At the ML-r2SCAN+rVV10 level, glassy 61ZnO–39HfO2 (mol%) (remark: a learned potential made the glass) shows a formation energy relative to the pure elements of -2.58 eV/atom. According to ML-r2SCAN+rVV10, glassy 70.9Ta2O5–29.1SrO (mol%) (remark: a learned potential made the glass) has a formation energy relative to the pure elements of -3.11 eV/atom. According to ML-r2SCAN+rVV10, glassy 61ZrO2–20TiO2–16SiO2–3HfO2 (mol%) (remark: a learned potential made the glass) has a formation energy relative to the pure elements of -3.48 eV/atom. At the ML-r2SCAN+rVV10 level, amorphous Si16Sc84 (remark: a learned potential made the glass) shows a formation energy relative to the pure elements of -0.22 eV/atom. According to ML-r2SCAN+rVV10, glassy Ge31P10Se59 (remark: a learned potential made the glass) has a formation energy relative to the pure elements of -0.14 eV/atom. At the ML-r2SCAN+rVV10 level, glassy B0.53Y0.31Si0.16O1.149N0.287 (remark: a learned potential made the glass) shows a formation energy relative to the pure elements of -2.67 eV/atom. According to ML-r2SCAN+rVV10, amorphous Hf74Si14Lu12 oxynitride with 50% N (remark: a learned potential made the glass) has a formation energy relative to the pure elements of -2.60 eV/atom. At the ML-r2SCAN+rVV10 level, glassy Sn12As13Se75 (remark: a learned potential made the glass) shows a formation energy relative to the pure elements of -0.08 eV/atom. According to ML-r2SCAN+rVV10, glassy 25.5Nb2O5–42.8SrO–12.4Al2O3–19.3HfO2 (mol%) (remark: a learned potential made the glass) has a formation energy relative to the pure elements of -3.23 eV/atom. According to ML-r2SCAN+rVV10, glassy Ge44Sn3Se33S20 (remark: a learned potential made the glass) has a formation energy relative to the pure elements of -0.16 eV/atom. At the ML-r2SCAN+rVV10 level, glassy Al61N39 (mass density 2.403 g cm⁻³) (remark: a learned potential made the glass) shows a formation energy relative to the pure elements of -1.15 eV/atom. According to ML-r2SCAN+rVV10, glassy Ga25Ge13Bi44Se18 (remark: a learned potential made the glass) has a formation energy relative to the pure elements of -0.09 eV/atom. At the ML-r2SCAN+rVV10 level, glassy Si30Ge6Te41S23 (remark: a learned potential made the glass) shows a formation energy relative to the pure elements of -0.19 eV/atom. According to ML-r2SCAN+rVV10, glassy 84.7SiO2–13.3BaO–2B2O3 (mol%) (remark: a learned potential made the glass) has a formation energy relative to the pure elements of -3.01 eV/atom. At the ML-r2SCAN+rVV10 level, glassy Si0.88Na0.12O0.693N0.751 (remark: a learned potential made the glass) shows a formation energy relative to the pure elements of -1.86 eV/atom. According to ML-r2SCAN+rVV10, glassy Zr0.63Al0.37O1.483N0.222 (remark: a learned potential made the glass) has a formation energy relative to the pure elements of -3.22 eV/atom.